Estimates, from a fitted model

Each compound, then its ML-estimated lattice thermal conductivity [W/(m K)]
TaVSn, 7.6
Cs4Cd6Ag3AsS11, 0.55
ScV₈CrCu₂Sn₂, 8.0
CoGe0.13Si0.87, 6.6
LuNi₀.₈S₀.₂Sb, 2.46
Ba₃InSb₃ (barium indium antimonide) (space group Cmce), 0.72
Sr₀.₀₄₇Eu₀.₈₉₃Ni₄Sb₁₂.₀₇ (strontium europium nickel antimonide), 1.91
NbTe₀.₆₃F₁.₃₇, 6.7
TaZnS (tantalum zinc sulfide), 6.4
Na0.9Rb2.1N, 1.03
Ce₉Cu₉S₁₆ (cerium copper sulfide), 1.88
intermetallic Au₂Zn (space group Pn3̄m), 1.80
GeSeS, 2.84
Ca₅Ga₂Sb₆ (calcium gallium antimonide) (space group Pbam), 1.30
Li₃Cd₂Sn₂Sb₅ (lithium cadmium tin antimonide), 1.09
SnTb₃SbTe₇, 0.69
Cs₂Se (cesium selenide), 0.83
Co₀.₆₄Ni₀.₃₆Sb₃ (cobalt nickel antimonide), 4.65
MnSF2, 2.42
Cs₀.₀₃F₇Rb₂.₉₇V, 0.98
ZrMgSi (zirconium magnesium silicide), 10.1
CuPS, 5.6
Mo₀.₇W₀.₃Se₂ (molybdenum tungsten selenide), 21.5
Sn₀.₀₁Ge₀.₉₉SbSe₃ (space group R3̄), 0.99